## K₂Ca₆Ge₄O₁₅ (space group P2/c), missing calcium atom
ML-HSE06 hybrid DFT results
remark: further charges may be stable
(1-/0) charge transition level above the VBM: 1.0 eV

## Cs₂Ba₂ThS₅ (space group C2/m)
ML-r²SCAN+rVV10 results
bulk modulus B: 36 GPa